Approximate values: calculated results with some random noise added.

Property: hole barrier from the lower sheet into the upper; system: PtSTe on PtSe2 (remark: this method failed a lab check: barrier for holes); approximate r2SCAN+rVV10 with HSE06 band edges value: about -0.50 eV.
Turning to a vertical W<sub>0.75</sub>Mo<sub>0.25</sub>S<sub>2</sub>/PtTeS heterostructure of monolayers (remark: this method failed a lab check: barrier for holes), the approximate r2SCAN+rVV10 with HSE06 band edges hole barrier from the lower sheet into the upper amounts to 0.1 eV.
With approximate r2SCAN+rVV10 with HSE06 band edges, the hole barrier from the lower sheet into the upper for a vertical LaOCl/MgCl<sub>2</sub> heterostructure of monolayers (remark: this method failed a lab check: barrier for holes) is about -0.9 eV.
For BiOBr on In2Se3-oct (remark: this method failed a lab check: barrier for holes), the hole barrier from the lower sheet into the upper expected from approximate r2SCAN+rVV10 with HSE06 band edges is 1.22 eV.
Modelling a vertical PtTeSe/SnSe<sub>2</sub> heterostructure of monolayers (remark: this method failed a lab check: barrier for holes) with approximate r2SCAN+rVV10 with HSE06 band edges, one finds that the hole barrier from the lower sheet into the upper is -1.6 eV.
This section concerns a vertical InSe/MoSi<sub>2</sub>N<sub>4</sub> heterostructure of monolayers (remark: this method failed a lab check: barrier for holes), whose hole barrier from the lower sheet into the upper in approximate r2SCAN+rVV10 with HSE06 band edges is 1.01 eV.
The approximate r2SCAN+rVV10 with HSE06 band edges value of the hole barrier from the lower sheet into the upper for a vertical PbFI/Bi<sub>2</sub>Te<sub>3</sub> heterostructure of monolayers (remark: this method failed a lab check: barrier for holes) is 0.93 eV.
The table lists the approximate r2SCAN+rVV10 with HSE06 band edges hole barrier from the lower sheet into the upper for a vertical PtSSe/ZrS<sub>2</sub> heterostructure of monolayers (remark: this method failed a lab check: barrier for holes) as -0.50 eV.
